Surrogate-model predictions

monoclinic HfO2 [P21/c], Re_Hf-Sc_Hf complex; ML-predicted HSE06; binding energy for E_F pinned at the conduction band's bottom: -0.47 eV
α-Al2O3 [R-3c], Fe on Al's site next to a vacancy of O; surrogate HSE06; complex binding energy with E_F at the valence band's top: -1.1 eV